Estimated by a model fitted to DFT

We ran surrogate r2SCAN+rVV10 on Ti(0001) on Ca-ended CaZrO3(010) (orthorhombic perovskite structure) (remark: this method failed a lab check: a work of adhesion's change between two substrates) and found that its reversible work per unit area to separate the interface into two free surfaces is 1.8 J/m^2. We ran surrogate r2SCAN+rVV10 on Fe(100) covered by ZrNi3(0001) and found that its work per unit area to separate the interface into two free surfaces is 3.8 J/m^2. We ran surrogate r2SCAN+rVV10 on RbSmSe2(0001) covered by TaN(10-11) (P-6m2) (remark: this method failed a lab check: work of separation) and found that its work per unit area to separate the interface into two free surfaces is 0.4 J/m^2.